Values estimated by a neural network for possibly hypothetical materials

- MgSc3Ga2Cu6Ni [P31m]: ML-r2SCAN+rVV10 spin polarization ratio at the Fermi energy (absolute value) 3.6 %
- Ta11Nb2Ga6Co4B4 [I4mm]: ML-GGA-PBEsol spin polarization ratio at the Fermi energy (absolute value) 1.7 %
- Lu44VC90 [C2/m]: ML-r²SCAN spin polarization ratio at the Fermi energy (absolute value) 6.4 %
- Ni5B3 [I4/mcm]: ML-r²SCAN spin polarization ratio at the Fermi energy (absolute value) 4.2 %
- Pd2CoIr5B2 [P4/mbm]: ML-r²SCAN spin polarization ratio at the Fermi energy (absolute value) 1.3 %
- NiPt5S [P4/mmm]: ML-r²SCAN spin polarization ratio at the Fermi energy (absolute value) 0.0 %
- MgNi6Ge6 [P6/mmm]: ML-r²SCAN spin polarization ratio at the Fermi energy (absolute value) 3.1 %
- La2Fe2Ge2O [C2/m]: ML-r²SCAN spin polarization ratio at the Fermi energy (absolute value) 0.0 %
- Te7FeV8O16 [P1]: ML-r²SCAN spin polarization ratio at the Fermi energy (absolute value) 27.6 %
- Y12Co35BiB24 [Cmmm]: ML-r²SCAN spin polarization ratio at the Fermi energy (absolute value) 0.7 %
- La2Co2Si2C [C2/m]: ML-r²SCAN spin polarization ratio at the Fermi energy (absolute value) 1.2 %
- Fe2Co2NiIn [P-3m1]: ML-r²SCAN spin polarization ratio at the Fermi energy (absolute value) 41.9 %
- HfNi5P2 [Immm]: ML-r²SCAN spin polarization ratio at the Fermi energy (absolute value) 4.5 %
- Ca2NdZrCo2N4 [Pnma]: ML-r²SCAN (remark: 4f moments left out) spin polarization ratio at the Fermi energy (absolute value) 0.5 %
- Sc2Mg3Ir3 [R-3m]: ML-r²SCAN spin polarization ratio at the Fermi energy (absolute value) 4.5 %
- Mn3Pt [Pmmn]: ML-r²SCAN spin polarization ratio at the Fermi energy (absolute value) 8.0 %